bilayer GeBi2Se4 was studied in ML-r²SCAN+rVV10 (remark: this method failed a lab check), where its work of separation equals 0.302 J/m^2. Within ML-r²SCAN+rVV10, the SbS₂ bilayer (remark: this method failed a lab check) is found to have a work of separation of 0.318 J/m^2. bilayer ScZrS6 was studied in ML-r²SCAN+rVV10 (remark: this method failed a lab check), where its work of separation equals 0.325 J/m^2. bilayer PdCl2 was studied in ML-r²SCAN+rVV10 (remark: this method failed a lab check), where its work of separation equals 0.258 J/m^2. Within ML-r²SCAN+rVV10, the SnNbS₄ bilayer (remark: this method failed a lab check) is found to have a work of separation of 0.310 J/m^2. the TcMnTeO₆ bilayer was studied in ML-r²SCAN+rVV10 (remark: this method failed a lab check), where its work of separation equals 0.479 J/m^2. the Ni₂BiTe₂ bilayer was studied in ML-r²SCAN+rVV10 (remark: this method failed a lab check), where its work of separation equals 0.443 J/m^2. bilayer PtS was studied in ML-r²SCAN+rVV10 (remark: this method failed a lab check), where its work of separation equals 0.544 J/m^2.